Estimates, from a fitted model

ML-estimated Debye θ [K]
Sr₂Mn₃P₂O₂ 309
Gd₃Ge₄Mn₄ 315
Nb₃Rh₇ 420
CuRh2Se3.86Te0.14 195
SrBi 156
HoBiGe 213
YCuSe₂ 235
FNi₂Al₉ 478
Ce₃S 201
Ce₄NdB₁₂Co₁₀ 491
I4/mmm YCu₄Si₈ 503
Nb₀.₉₅Mo₀.₀₅ 274
I4/mmm TbMn₂Sn 285
YMn₀.₁₆Fe₃.₈₄F 377
SrCu2As1.84Sb0.16 244
Sr₂Zr₂P₂OF₂ 329